{"compound": "CaAg/Ge(110) interface", "method": "ML-r²SCAN with HSE06 band edges", "remark": "this method failed a lab check", "Φ_Bn [eV]": 0.6}
{"compound": "Sr5Ge3/AlGaN2(10-10) interface", "method": "ML-r²SCAN with HSE06 band edges", "remark": "this method failed a lab check", "Φ_Bn [eV]": 1.9}
{"compound": "TiNi2Ga/AlGaAs2(110) interface", "method": "ML-r²SCAN with HSE06 band edges", "remark": "this method failed a lab check", "Φ_Bn [eV]": 0.7}
{"compound": "NiB/AlGaN2(000-1) interface", "method": "ML-r²SCAN with HSE06 band edges", "remark": "this method failed a lab check", "Φ_Bn [eV]": 1.5}
{"compound": "TaNi3/GaN(10-10) interface", "method": "ML-r²SCAN with HSE06 band edges", "remark": "this method failed a lab check", "Φ_Bn [eV]": 0.9}
{"compound": "NbRh3/β-Ga2O3(100) interface", "method": "ML-r²SCAN with HSE06 band edges", "remark": "this method failed a lab check", "Φ_Bn [eV]": 0.6}
{"compound": "AuGa/O-terminated diamond(001) interface", "method": "ML-r²SCAN with HSE06 band edges", "remark": "this method failed a lab check", "Φ_Bn [eV]": 3.4}
{"compound": "Cr3Ge on BeTe(001)", "method": "ML-r²SCAN with HSE06 band edges", "remark": "this method failed a lab check", "Φ_Bn [eV]": 2.0}
{"compound": "RuB2 on GaAs(110)", "method": "ML-r²SCAN with HSE06 band edges", "remark": "this method failed a lab check", "Φ_Bn [eV]": 0.5}
{"compound": "ScCu/Si(110) interface, with In segregated at the interface", "method": "ML-r²SCAN with HSE06 band edges", "remark": "this method failed a lab check", "Φ_Bn [eV]": 0.3}
{"compound": "Pd2Ga on H-terminated diamond(001)", "method": "ML-r²SCAN with HSE06 band edges", "remark": "this method failed a lab check", "Φ_Bn [eV]": 4.9}
{"compound": "NiAl/6H-SiC(0001) interface", "method": "ML-r²SCAN with HSE06 band edges", "remark": "this method failed a lab check", "Φ_Bn [eV]": 1.0}
{"compound": "TiSb2/InGaP2(001) interface", "method": "ML-r²SCAN with HSE06 band edges", "remark": "this method failed a lab check", "Φ_Bn [eV]": 0.8}
{"compound": "HfCo/c-BN(110) interface", "method": "ML-r²SCAN with HSE06 band edges", "remark": "this method failed a lab check", "Φ_Bn [eV]": 3.0}
{"compound": "NiP3/O-terminated diamond(111) interface", "method": "ML-r²SCAN with HSE06 band edges", "remark": "this method failed a lab check", "Φ_Bn [eV]": 3.1}
{"compound": "YZn12/Ge(110) interface", "method": "ML-r²SCAN with HSE06 band edges", "remark": "this method failed a lab check", "Φ_Bn [eV]": 0.5}
{"compound": "Zr3Cu4Si2/CdSe(000-1) interface", "method": "ML-r²SCAN with HSE06 band edges", "remark": "this method failed a lab check", "Φ_Bn [eV]": 0.1}
{"compound": "Hf5Ge3/3C-SiC(110) interface", "method": "ML-r²SCAN with HSE06 band edges", "remark": "this method failed a lab check", "Φ_Bn [eV]": 0.5}
{"compound": "SrGe/ZnO(000-1) interface", "method": "ML-r²SCAN with HSE06 band edges", "remark": "this method failed a lab check", "Φ_Bn [eV]": 0.0}
{"compound": "TiCu/Si(001) interface, with Pd segregated at the interface", "method": "ML-r²SCAN with HSE06 band edges", "remark": "this method failed a lab check", "Φ_Bn [eV]": 0.4}
{"compound": "CaAg/In2AsP(110) interface", "method": "ML-r²SCAN with HSE06 band edges", "remark": "this method failed a lab check", "Φ_Bn [eV]": -0.3}
{"compound": "Mo3S4/Ga2AsSb(110) interface", "method": "ML-r²SCAN with HSE06 band edges", "remark": "this method failed a lab check", "Φ_Bn [eV]": 0.2}
{"compound": "TaPt2/β-Ga2O3(100) interface", "method": "ML-r²SCAN with HSE06 band edges", "remark": "this method failed a lab check", "Φ_Bn [eV]": 0.6}
{"compound": "Ta2Si/BAs(110) interface", "method": "ML-r²SCAN with HSE06 band edges", "remark": "this method failed a lab check", "Φ_Bn [eV]": 1.4}